KLaRe₂O₆ in R3, No. 146
functional: ML-hybrid DFT (HSE06)
predicted bandgap energy: 2.4 eV

CoSi₂Bi₃O₁₀ in I4̄, No. 82
functional: ML-hybrid DFT (HSE06)
predicted bandgap energy: 2.6 eV

NaTlBeI₄ in R3c, No. 161
functional: ML-hybrid DFT (HSE06)
predicted bandgap energy: 4.2 eV

SrGa2Ge2O8 in P21/c
functional: ML-hybrid DFT (HSE06)
predicted bandgap energy: 5.2 eV

InSnSiN₃ in Pm, No. 6
functional: ML-hybrid DFT (HSE06)
predicted bandgap energy: 1.6 eV

GdAc₁₅O₂₄ in Pm, No. 6
functional: ML-hybrid DFT (HSE06)
predicted bandgap energy: 4.4 eV

GaAs₅O₁₄ in P2₁, No. 4
functional: ML-hybrid DFT (HSE06)
predicted bandgap energy: 3.9 eV

Ba₂Mn₂TiSi₂O₉(MoO₄) in P1̄, No. 2
functional: ML-hybrid DFT (HSE06)
predicted bandgap energy: 2.9 eV